# ML estimates for materials that may not exist

compound  symmetry  case  method  result
CaBi2Te4  R-3m  at 300 K  ML-r²SCAN+rVV10  phonon thermal conductivity of the isotopically pure crystal 2.0 W m-1 K-1
Li2BeGeTe4  Pna21  -  ML-r2SCAN meta-GGA  Tr(κ_L)/3 of the isotopically pure material at 300 K (BTE, r2SCAN functional) 4 W m-1 K-1
Ba2CaB6O12  R-3c  at 300 K  ML-r2SCAN meta-GGA  phonon thermal conductivity of the isotopically pure crystal 1.6 W m-1 K-1
Rb9BaSr2Sb5  Cm  at 300 K  ML-r²SCAN+rVV10  phonon thermal conductivity of the isotopically pure crystal 0.4 W m-1 K-1